Estimates for ideal, clean interfaces

TiW(111) [bcc (111)]/Sb₂AsS₂(20-1) stack by ML-estimated r2SCAN+rVV10 (remark: this method failed a lab check: work of separation) → ideal work of separation (W_sep) 3.5 J m⁻²
Mo₂GaC(0001)/NbAs(001) stack by ML-estimated r2SCAN+rVV10 → ideal work of separation (W_sep) 5.1 J m⁻²
Hf(0001)/PbWO₄(001) (scheelite structure) interface by ML-estimated r2SCAN+rVV10 (remark: this method failed a lab check: a work of adhesion's change between two substrates) → separation work 2.6 J m⁻²
Pm(0001)/Ti₅Se₄(100) stack by ML-estimated r2SCAN+rVV10 → ideal work of separation (W_sep) 1.6 J m⁻²
Zr₅Te₆(10-11)/ThCl₄(101) stack by ML-estimated r2SCAN+rVV10 (remark: this method failed a lab check: work of separation) → ideal work of separation (W_sep) 0.4 J m⁻²
Fm-3m Au(111) on P4/mmm TaRu(111) by ML-estimated r2SCAN+rVV10 → ideal work of separation (W_sep) 3.4 J m⁻²
Al(100)/Bi₂GeTe₄(0001) stack by ML-estimated r2SCAN+rVV10 (remark: this method failed a lab check: work of separation) → ideal work of separation (W_sep) 0.5 J m⁻²
Zr(0001)/AgYTe₂(101) stack by ML-estimated r2SCAN+rVV10 (remark: this method failed a lab check: work of separation) → ideal work of separation (W_sep) 1.9 J m⁻²
P63/mmc Tm(0001) on F-43m AlSb(100) by ML-estimated r2SCAN+rVV10 (remark: this method failed a lab check: work of separation) → ideal work of separation (W_sep) 2.3 J m⁻²
NiAl(110)/Ti₃AlC(110) stack by ML-estimated r2SCAN+rVV10 → ideal work of separation (W_sep) 3.9 J m⁻²
Fm-3m Al(100) on Fm-3m HfN(100) by ML-estimated r2SCAN+rVV10 → ideal work of separation (W_sep) 1.9 J m⁻²
IrGe(001)/HoTe(100) stack by ML-estimated r2SCAN+rVV10 → ideal work of separation (W_sep) 1.8 J m⁻²
LiC(101)/SrTiN₂(001) stack by ML-estimated r2SCAN+rVV10 → ideal work of separation (W_sep) 1 J m⁻²
LaH₂(111)/CuInO₂(01-12) stack by ML-estimated r2SCAN+rVV10 (remark: this method failed a lab check: work of separation) → ideal work of separation (W_sep) 1.7 J m⁻²
SiS₂(110)/SrBi₂Ta₂O₉(100) stack by ML-estimated r2SCAN+rVV10 → ideal work of separation (W_sep) 0.2 J m⁻²
NdHg(111)/GdAlO₃(110) stack by ML-estimated r2SCAN+rVV10 (remark: this method failed a lab check: work of separation) → ideal work of separation (W_sep) 1.9 J m⁻²